Q: What does ML-r²SCAN give for a stack with a mixed oxide of barium (50%) and lithium (50%) between amorphous SiO2 and amorphous HfO2 (remark: a learned potential made the glass; this method failed a lab check; the HfO2 is largely crystalline)?
A: The threshold voltage shift is -1.199 V.